These calculated values have been blurred a little, so none is exact.

Within approximate r²SCAN, the relative energy (Ga site in the 2nd atomic layer of In₀.₅Ga₀.₅P vs. main interface site) for substitutional Sc on the Al, Ga or In site at the In₀.₅Al₀.₅P/In₀.₅Ga₀.₅P(001) heterointerface (1.55×10¹⁴/cm²) comes to 0.0 eV.
The predicted ΔE (interstitial in Si bulk minus main interface site) for N in place of Ge or Si at the interface of Si0.75Ge0.25 on Si(001) (1.69×10¹⁴ per cm²) (remark: another sort of site lies lower; the alloy is an ordered stand-in; a nearly equal site gives another shift), using approximate r²SCAN, is -0.1 eV.
Entry for Cu_i at the GaAs/Ge(001) heterointerface (1.55×10¹⁴/cm²) (remark: another sort of site lies lower): approximate HSE06 ΔE (interface interstitial minus main interface site) = about 0.1 eV.
Based on approximate r²SCAN, the E(Ge site, 1st atomic layer of Ge) − E(main interface site) for the F interstitial at the interface between Ge and the Si(111) substrate (1.95×10¹⁴/cm²) (remark: another sort of site lies lower) is estimated at -0.23 eV.
